# Estimates from a network trained on simulations (not calculations)

Within ML-r2SCAN with hybrid band edges, 1L-WS$_2$ covered by Si$_{0.8}$Y$_{0.2}$O$_{1.38}$N$_{0.35}$ (remark: a learned potential made the glass; this method failed a lab check) is found to have an electron barrier of 2.24 eV.